Predictions of a model fitted to DFT for possibly hypothetical materials (not first-principles results).

## Cr$_2$Sc$_5$ (No. 15)
ML-DFT-r2SCAN results
E$_{coh}$ per atom: 3.82 eV atom⁻¹

## AsCuNa$_2$ (No. 63)
ML-r2SCAN+rVV10 results
E$_{coh}$ per atom: 2.79 eV atom⁻¹

## BaSr2Pt (Cmcm)
ML-r2SCAN+rVV10 results
E$_{coh}$ per atom: 3.58 eV atom⁻¹

## Ge$_2$NV$_4$ (No. 55)
ML-DFT-r2SCAN results
E$_{coh}$ per atom: 5.07 eV atom⁻¹

## InLaPt (No. 216)
ML-r2SCAN+rVV10 results
E$_{coh}$ per atom: 5.30 eV atom⁻¹

## GdHf6Zn3Fe3Au (Pmmm)
ML-DFT-r2SCAN results
E$_{coh}$ per atom: 4.81 eV atom⁻¹

## As$_{20}$Pt$_4$Sc$_{11}$Zr$_5$ (No. 87)
ML-DFT-r2SCAN results
E$_{coh}$ per atom: 5.04 eV atom⁻¹

## As$_5$Rh (No. 65)
ML-DFT-r2SCAN results
E$_{coh}$ per atom: 3.45 eV atom⁻¹